Right, the ML-estimated melting point of EuInO3 is 2273 K.
Importantly, the ML-estimated melting point T_m of SOF2 is 170 kelvins.
Parameter used for V3Co2 (space group P4/mbm) — ML-estimated melting point: 1984 K
It is well established that the ML-estimated melting point of Ho5Ir2 is 1302 kelvins.